Predictions of a model fitted to DFT for known or invented materials (not simulated directly):

[ML-r2SCAN+rVV10] K2MoO2F4 (space group Cm) (remark: without LO-TO splitting): top zone-centre optical mode = 999 cm-1
[ML-r²SCAN] AlAs(210) (space group F-43m): valence band maximum below the vacuum level = 5.44 eV
[ML-r²SCAN] Ti2Pd/InAlAs2(110) contact: specific interfacial energy = 0.36 J/m^2
[ML-r2SCAN+rVV10] C10H12AlN2O6(010) (space group C2/c), from the bulk band edges: valence band maximum below the vacuum level = 6.18 eV
[ML-r2SCAN+rVV10] Cs2TiSe4 (space group Cmc2_1): hole mass = 2.20 m_e
[ML-r2SCAN with HSE06 band edges] CaBi2 on Si(110) (remark: this method failed a lab check): barrier height ΦBn = 0.67 eV
[ML-r²SCAN] BeMnCr4Se8 (space group F-43m), at 300 K: κ_lat without phonon-isotope scattering = 13.3 W/m-K
[ML-r2SCAN, quasi-harmonic to first order] LaYAgGe (space group Amm2): direction-averaged linear expansion coefficient αL(300 K) computed with the r2SCAN functional = 12.2 ppm/°C